Estimated by a model fitted to DFT

Calculations on C2/m Sc2Si2O7(110) on P-3m1 Ho2O2Se(0001) with estimated r2SCAN+rVV10 yield an ideal work of separation (W$_{sep}$) of 1.3 J m-2.
Calculations on the β′-TaRu(101)/tetragonal hafnium dihydride (112) interface with estimated r2SCAN+rVV10 yield an ideal work of separation (W$_{sep}$) of 3.1 J m-2.
With estimated r2SCAN+rVV10, we obtain for the orthorhombic BaPd(010)/tetragonal Mo$_{3}$B$_{2}$(110) interface an ideal work of separation (W$_{sep}$) of 1.7 J m-2.
Calculations on the fcc platinum(110)/marcasite-type nickel diantimonide (110) interface with estimated r2SCAN+rVV10 yield an ideal work of separation (W$_{sep}$) of 3.9 J m-2.
With estimated r2SCAN+rVV10, we obtain for R-3m PtCoO2(0001) on P63/mmc WS2(0001) (remark: this method failed a lab check: work of separation) an ideal work of separation (W$_{sep}$) of 2.2 J m-2.
With estimated r2SCAN+rVV10, we obtain for the tetragonal titanium aluminide (001)/orthorhombic CaTi$_{2}$O$_{4}$(001) interface an ideal work of separation (W$_{sep}$) of 2.9 J m-2.
With estimated r2SCAN+rVV10, we obtain for I41/amd MoB(001) on Pm-3m Rb3AuO(110) (remark: this method failed a lab check: work of separation) an ideal work of separation (W$_{sep}$) of 0.5 J m-2.
With estimated r2SCAN+rVV10, we obtain for Fd-3m YIr2(110) on Pm-3m LaZn(110) an ideal work of separation (W$_{sep}$) of 3.6 J m-2.
With estimated r2SCAN+rVV10, we obtain for the Heusler Co$_{2}$FeSi(111)/L21 Co$_{2}$FeAl(110) interface an ideal work of separation (W$_{sep}$) of 4.5 J m-2.
Calculations on P63/mmc TaS2(0001) on P42/mnm ZnF2(101) with estimated r2SCAN+rVV10 (remark: this method failed a lab check: work of separation) yield an ideal work of separation (W$_{sep}$) of 0.3 J m-2.
With estimated r2SCAN+rVV10, we obtain for Pm-3m RuAl(110) on Pm-3n Nb3Sn(100) an ideal work of separation (W$_{sep}$) of 3.9 J m-2.
With estimated r2SCAN+rVV10, we obtain for the β-Mo$_{2}$N(001)/tetragonal Ti$_{5}$Si$_{4}$(001) interface an ideal work of separation (W$_{sep}$) of 3.7 J m-2.
With estimated r2SCAN+rVV10, we obtain for the B2 TbMg(110)/cubic sodium fluoride (100) interface (remark: this method failed a lab check: work of separation) an ideal work of separation (W$_{sep}$) of 0.5 J m-2.
Calculations on the cubic gallium nitride (110)/cubic sodium bromide (100) interface with estimated r2SCAN+rVV10 yield an ideal work of separation (W$_{sep}$) of 0.4 J m-2.
Calculations on the rhombohedral LaCuO$_{3}$(11$\bar{2}$0)/cubic cobalt disilicide (110) interface with estimated r2SCAN+rVV10 yield an ideal work of separation (W$_{sep}$) of 4 J m-2.
Calculations on the orthorhombic barium germanate (001)/orthorhombic strontium zinc oxide (001) interface with estimated r2SCAN+rVV10 yield an ideal work of separation (W$_{sep}$) of 1.4 J m-2.
With estimated r2SCAN+rVV10, we obtain for the α-Ga(001)/hexagonal LaZn$_{5}$(11$\bar{2}$1) interface an ideal work of separation (W$_{sep}$) of 1.9 J m-2.
Calculations on the pyrochlore lutetium stannate (110)/cubic cesium auride (110) interface with estimated r2SCAN+rVV10 yield an ideal work of separation (W$_{sep}$) of 0.9 J m-2.
With estimated r2SCAN+rVV10, we obtain for the hexagonal Nb$_{3}$Se$_{4}$(10$\bar{1}$0)/rock-salt sodium iodide (100) interface (remark: this method failed a lab check: work of separation) an ideal work of separation (W$_{sep}$) of 0.5 J m-2.
Calculations on the cubic nickel monoaluminide (110)/monoclinic Ta$_{2}$Se$_{3}$(10$\bar{1}$) interface with estimated r2SCAN+rVV10 yield an ideal work of separation (W$_{sep}$) of 0.7 J m-2.
With estimated r2SCAN+rVV10, we obtain for the CaCu5-type ThIr$_{5}$(0001)/trigonal discandium carbide (0001) interface an ideal work of separation (W$_{sep}$) of 4.6 J m-2.
With estimated r2SCAN+rVV10, we obtain for Pm-3m PrHg(110) on Fm-3m CaF2(110) (remark: this method failed a lab check: work of separation) an ideal work of separation (W$_{sep}$) of 1.1 J m-2.
With estimated r2SCAN+rVV10, we obtain for Fm-3m HfN(100) on P63/mmc Mg(10-10) an ideal work of separation (W$_{sep}$) of 1.5 J m-2.
With estimated r2SCAN+rVV10, we obtain for the fluorite-type nickel disilicide (111)/orthorhombic SrSn(001) interface an ideal work of separation (W$_{sep}$) of 1.4 J m-2.